Surrogate-model predictions

compound  case  theory  binding energy (positive if they attract) (Fermi level at the host's own trapped hole's level) [eV]
monoclinic HfO2  single Sn atom replacing Hf adjacent to the H interstitial  surrogate HSE06  0.05